At the ML-HSE06 with spin–orbit coupling level, Al0.75Ga0.25P/Ge on GaAs(001) (remark: this method failed a lab check) shows an electron barrier from the first layer into the second of 0.30 eV.
According to ML-HSE06 with spin–orbit coupling, In0.125Al0.5625Ga0.3125As/Hg0.5Zn0.5S0.3125Se0.6875 grown on Al0.875Ga0.125P(110) (remark: this method failed a lab check) has an electron barrier from the first layer into the second of -0.71 eV.